Estimates from a network trained on simulations (not first-principles results).

ML-DD-r2SCANH with spin-orbit coupling run on Mg8Mo8O31(O2) (P1) finished: excess of the least direct gap over the band gap by DD-r2SCANH = 0.004 eV
ML-DD-r2SCANH run on orthorhombic MgAl2GeN4 (No. 31) finished: excess of the least direct gap over the band gap by DD-r2SCANH = 0.003 eV
ML-DD-r2SCANH with spin-orbit coupling run on rhombohedral magnesium strontium telluride (MgSrTe2) (No. 160) finished: excess of the least direct gap over the band gap by DD-r2SCANH = 0.423 eV
ML-DD-r2SCANH with spin-orbit coupling run on orthorhombic Al2GeZrAs2O12 (No. 35) finished: excess of the least direct gap over the band gap by DD-r2SCANH = 0.001 eV
ML-DD-r2SCANH with spin-orbit coupling run on tetragonal La2SeS2 (No. 109) finished: excess of the least direct gap over the band gap by DD-r2SCANH = 0.041 eV
ML-DD-r2SCANH run on monoclinic CsAc3MnC3S3N6 (No. 14) finished: excess of the least direct gap over the band gap by DD-r2SCANH = 0.047 eV
ML-DD-r2SCANH with spin-orbit coupling run on tetragonal CsLiS2O7 (No. 123) finished: excess of the least direct gap over the band gap by DD-r2SCANH = 0.023 eV
ML-DD-r2SCANH with spin-orbit coupling run on monoclinic radium niobium oxide (Ra3Nb4O13) (No. 15) finished: excess of the least direct gap over the band gap by DD-r2SCANH = 0.034 eV
ML-DD-r2SCANH with spin-orbit coupling run on InGaSeTe2 (Cmc21) finished: excess of the least direct gap over the band gap by DD-r2SCANH = 0.101 eV
ML-DD-r2SCANH with spin-orbit coupling run on orthorhombic GdYOS2 (No. 57) finished: excess of the least direct gap over the band gap by DD-r2SCANH = 0.012 eV
ML-DD-r2SCANH run on Sc2In2Si11C11O6 (P3m1) finished: excess of the least direct gap over the band gap by DD-r2SCANH = 0.667 eV
ML-DD-r2SCANH with spin-orbit coupling run on orthorhombic Li6Er(BO3)3 (No. 55) (remark: 4f levels left out) finished: excess of the least direct gap over the band gap by DD-r2SCANH = 0.054 eV
ML-DD-r2SCANH with spin-orbit coupling run on Ra8Mo8O31(O2) (P1) finished: excess of the least direct gap over the band gap by DD-r2SCANH = 0.019 eV
ML-DD-r2SCANH run on Fr4Pr3Ga3Se2S9O6 (Pnma) (remark: 4f levels left out) finished: excess of the least direct gap over the band gap by DD-r2SCANH = 0.009 eV
ML-DD-r2SCANH with spin-orbit coupling run on orthorhombic yttrium platinum selenide (Y2PtSe4) (No. 55) finished: excess of the least direct gap over the band gap by DD-r2SCANH = 0.108 eV
ML-DD-r2SCANH with spin-orbit coupling run on Sr2Sc2O5 (Ima2) finished: excess of the least direct gap over the band gap by DD-r2SCANH = 0.000 eV
ML-DD-r2SCANH with spin-orbit coupling run on triclinic potassium barium sulfide (KBaS3) (No. 2) finished: excess of the least direct gap over the band gap by DD-r2SCANH = 0.081 eV
ML-DD-r2SCANH with spin-orbit coupling run on Ba2Si7O16 (R-3) finished: excess of the least direct gap over the band gap by DD-r2SCANH = 0.144 eV
ML-DD-r2SCANH with spin-orbit coupling run on KTa3Se8 (P21/m) finished: excess of the least direct gap over the band gap by DD-r2SCANH = 0.038 eV
ML-DD-r2SCANH with spin-orbit coupling run on Y3InSn3Se6S6 (P1) finished: excess of the least direct gap over the band gap by DD-r2SCANH = 0.042 eV
ML-DD-r2SCANH with spin-orbit coupling run on rhombohedral ordered Sn1.5Si1.5N4 (No. 166) finished: excess of the least direct gap over the band gap by DD-r2SCANH = 0.015 eV
ML-DD-r2SCANH with spin-orbit coupling run on tetragonal sodium indium tin telluride (NaInSnTe4) (No. 82) finished: excess of the least direct gap over the band gap by DD-r2SCANH = 0.232 eV
ML-DD-r2SCANH with spin-orbit coupling run on monoclinic C13H23BN2 (No. 4) finished: excess of the least direct gap over the band gap by DD-r2SCANH = 0.038 eV
ML-DD-r2SCANH with spin-orbit coupling run on cubic nickel yttrium oxide (NiY2O4) (No. 227) finished: excess of the least direct gap over the band gap by DD-r2SCANH = 0.024 eV